Machine-learning estimates, not calculations

formula  method  remark  work of separation [J/m^2]
Pm-3m TbMg(100) on Fm-3m BaF2(111)  ML-estimated r2SCAN+rVV10  this method failed a lab check: work of separation  0.95
film of Cd(0001) on Cu(100)  ML-estimated r2SCAN+rVV10  -  2.23